Please note that all values here are machine-learned estimates of the indicated method's results, not actual calculations or measurements. Some random noise has been added.

What does estimated HSE06 give for the binding energy of the Au interstitial in the first coordination shell of substitutional Sb on the Ce site in CeO2 (remark: all defects neutral)? about 3.4 eV.
The estimated HSE06 total binding energy (fully separated minus clustered, neutral charge states throughout) for a dopant-vacancy complex of composition MgAl2V in Ge is 2.1 eV.
Estimated HSE06 | a defect pair in cuprite Cu2O with the Pt interstitial next to interstitial Au | pair binding energy (energy of the isolated neutral defects minus that of the neutral pair) | 2.24 eV
Entry for Ru at an interstitial site trapped by the vacancy-centred Zn3V cluster in germanium (remark: all defects neutral): estimated HSE06 stepwise interstitial binding energy = 2.2 eV.
For the sequential binding energy (energy with which the preformed neutral cluster holds one further neutral interstitial) for the complex formed when an interstitial H atom joins a vacant site bordered by two Ga in substitutional positions in Ge, the estimated HSE06 value is about 2.0 eV.
